{"compound": "(NH₄)₂HgCl₄·H₂O", "space_group": "Pbam, no. 55", "method": "ML-r2SCAN+rVV10", "elastic constant (C33) [GPa]": 37}
{"compound": "P63/mmc AuSn(0001) on F-43m GaP(100)", "method": "ML-r2SCAN+rVV10", "shortest distance across [Å]": 2.39}
{"compound": "Pb₂SSe", "space_group": "Pm, no. 6", "method": "ML-r2SCANh", "net moment [μB per atom]": 0.000}
{"compound": "NaCo2F6", "space_group": "I41/acd", "method": "ML-r2SCAN+U", "estimated least direct gap slope with log volume [eV]": 0.70}
{"compound": "Mo₂WSe₂S₄", "space_group": "P3m1, no. 156", "method": "ML-r2SCAN + SOC", "r2SCAN gap with the coupling [eV]": 0.64}
{"compound": "barium strontium cadmium selenide BaSrCdSe₃", "space_group": "Cmcm, no. 63", "method": "ML-r2SCAN+rVV10", "hole mass (along c) [m_e]": 1.08}
{"compound": "Nb₆PtSn intermetallic", "space_group": "P-3m1, no. 164", "method": "ML-r²SCAN", "interband ε2 (1.25 eV)": 49.8}
{"compound": "La8Sb2Al", "space_group": "Imm2", "method": "ML-r²SCAN", "width of hyperbolic range [eV]": 0.000}
{"compound": "LuKGeSe₃", "space_group": "P2₁2₁2₁, no. 19", "method": "ML-r2SCAN + SOC", "conduction spin splitting [meV]": 9.9}
{"compound": "Fe₃V₁₂AlTi₈Ta₁₅", "space_group": "Immm, no. 71", "method": "ML-r²SCAN", "transverse sound speed [km/s]": 2.45}
{"compound": "MnPt₃Zn₂ intermetallic", "space_group": "P4/mmm, no. 123", "method": "ML-r²SCAN", "interband ε2 (3 eV)": 13.1}
{"compound": "manganese titanium oxide MnTi₆O₁₃", "space_group": "R-3, no. 148", "system": "at a temperature of 300 K", "method": "ML-r2SCAN+U", "lattice thermal conductivity (c) [W/(m K)]": 4.2}